Rough figures, taken from calculations and perturbed at random.

Within the approximate r²SCAN approximation, the migration barrier (in all three dimensions) for migration of the In_B–Vac_B pair in zinc blende BN (q = -3) takes the value about 4.0 eV.
With the approximate r²SCAN+rVV10 with HSE06 band edges functional, the electron barrier from the lower sheet into the upper for a phosphorene/MoSeS van der Waals heterostructure works out to about 0.13 eV.
The approximate r²SCAN functional places the transition level above valence band (+1/-1) for hydrogen in an interstitial position (H_i) in hexagonal BN at 2.64 eV.
For a system consisting of the SiS2 (010)/InGaAs2 (112) [zincblende (110)] heterointerface, the approximate r²SCAN+rVV10 with HSE06 band edges valence offset (film less substrate) is -1.6 eV.
The table lists the approximate r²SCAN segregation energy (from the interior of Si0.75Ge0.25) for the Cu interstitial at the interface between Si0.75Ge0.25 and the Si(001) substrate (areal density 1.69 × 10¹⁴ cm⁻²) (remark: the alloy is an ordered stand-in) as -0.09 eV.
Evaluating the metastable transition level below conduction band (-2/-3) for a complex of a phosphorus substitutional on silicon and a silicon vacancy defect (PSi–VSi) in alpha-quartz SiO2 (P3221) (remark: P_Si–v_Si(-3) may not be converged) with approximate HSE gives about 2.4 eV.
Approximate HSE predicts the migration barrier (along [0 1 0]) for migration of the beryllium interstitial in orthorhombic YF3 (q = +2) to be about 0.9 eV.
The table lists the approximate HSE binding energy (positive if they attract) (between neutral defects) for a complex of gallium at a substitutional site and iron in an interstitial position (Ga_Si–Fe_i) in Si as about 1.6 eV.
For migration of the antimony interstitial in rutile SnO2 (q = +5) (remark: In r2SCAN a form with the displaced host atom further from the guest, or the host further rearranged, lies up to 0.4 eV below the lowest compact form), we find the approximate r²SCAN upper bound on the migration barrier (in all three dimensions) to be 2.08 eV.
Based on approximate r²SCAN, the migration barrier (within the (1 0 0) plane) for migration of the platinum interstitial in monoclinic ZrO2 (q = 0) (remark: The lowest form's or the saddle's largest moves, in the smaller cell and then in HSE06, add up to over 0.8 Å, so HSE06's value is less sure) is estimated at 2.8 eV.
Q: What is the approximate HSE migration barrier (along [0 0 1]) for migration of the chromium interstitial in corundum Al2O3 (q = +3, unpaired electrons: 3) (remark: 1 of the search's elastic bands or relaxations gave no result, which could hide a lower path)? A: 3.34 eV.
Q: What is the approximate r²SCAN upper bound on the migration barrier (in all three dimensions) for migration of the Zr_Hf–Vac_Hf pair in polar orthorhombic HfO2 (q = -4) (remark: The r2SCAN search in 96 sites also met a path whose top is at only about 2.3 eV)? A: 3.82 eV.
As for Hf on Ge's site next to a vacancy of Ge in α-quartz GeO2 (P3121) (remark: Hf_Ge–v_Ge(-2) can rearrange into a lower defect; Hf_Ge–v_Ge(-4) may not be converged), the transition level above valence band (-2/-4) with approximate r²SCAN comes out at about 3.7 eV.
For a system consisting of a complex of an aluminum substitutional on zirconium and an yttrium substitutional on zirconium (AlZr–YZr) in ordered Hf0.5Zr0.5O2 (Pc, ordered mixed crystal) (remark: the host may rearrange around Al_Zr–Y_Zr(+1); the host may rearrange around Al_Zr(+1)), the approximate r²SCAN binding energy (positive if they attract) (Al_Zr(+1) + Y_Zr(0) → Al_Zr–Y_Zr(+1)) is 1.12 eV.
Next is Si-site Al at the junction of amorphous Ti0.50Si0.50 with Si (wide sample no. 9, plane 1, site no. 5, local environment: 2 Ti, 3 Si), where approximate r²SCAN (VASP, unrelaxed) puts the shift of the electron barrier at about 0.03 eV.
At the approximate HSE level, the metastable transition level below conduction band (-2/-3) for a complex of a calcium substitutional on hafnium and copper in an interstitial position (Ca_Hf–Cu_i) in baddeleyite-type HfO2 is 0.4 eV.
For a system consisting of the Bi2S3 (100)/Sr3As4 (010) heterointerface, the approximate r²SCAN+rVV10 with HSE06 band edges valence offset (film less substrate) is about -1.57 eV.
For the segregation energy (from the interior of Si) of Tl_Si at the GaP/Si(001) heterointerface (areal density 1.69 × 10¹⁴ cm⁻²), approximate HSE yields -0.68 eV.
